triclinic Fe2CoSeS2O12F3 (#2)
functional: ML-r2SCAN+U
remark: without LO-TO splitting
ω_max(Γ): 1198 cm^-1

Tl(0001)/Mg2SiO4(100) stack
functional: ML-r2SCAN+rVV10 with HSE06 band edges
electron Schottky barrier: 3.16 eV